# Approximate values from a learned model for materials that may not exist (not simulated directly)

the a-SiO₂/a-HfO₂ heterostructure with a ternary oxide interlayer of 75 cation% Ga and 25 cation% P was studied in ML-DFT-r2SCAN (remark: a learned potential made the glass; this method failed a lab check; the HfO2 is largely crystalline), where its gate threshold voltage shift equals -0.002 V.
Within ML-r2SCAN+D3, a-Te-Ge (10 at.% Ge, balance Te) (remark: a learned potential made the glass) is found to have a formation energy of 0.10 eV atom⁻¹.
Within ML-DFT-r2SCAN, triclinic Mn₃Zn₂₄Fe₃Cu₆Mo (P1, triclinic) is found to have a Drude plasma energy ħΩ_p of 2.73 eV.
monoclinic LaCuSe₂ (P2₁/c, monoclinic) (temp. 300 K) was studied in ML-r2SCAN+rVV10, where its lattice thermal conductivity without isotope scattering equals 1.20 W/(m K).
Within ML-r2SCAN+U, orthorhombic SrNi(AsO₄)(OH) (P2₁2₁2₁, orthorhombic) is found to have a mh* of 4.0 m_0.
TiN (001) on a baddeleyite-type HfO₂ (001) substrate was studied in ML-r2SCAN+rVV10 with HSE06 band edges, where its Schottky barrier to the conduction band equals 1.23 eV.
the interface between BaSi and SiGe (001) was studied in ML-DFT-r2SCAN, where its interfacial energy per unit area (γ_int) equals 0.23 J m-2.
Within ML-DFT-r2SCAN, the interchange of one In atom and one Mg atom in monoclinic BaSr₃Mg₄In₂ (C2/c, monoclinic) (charge: 0) is found to have an antisite pair formation energy (nearby sites) of 0.18 eV.